Surrogate-model predictions

ML-r²SCAN+rVV10 predicts that CsCl-type TiRe (100) grown on rhombohedral GeTe (112̄0) (remark: this method failed a lab check: work of separation) has an interface separation energy of 3.3 J/m².
ML-r²SCAN+rVV10 gives tetragonal YSi₂ (103) grown on orthorhombic ScGe₂ (010) an interface separation energy of 1.91 J/m².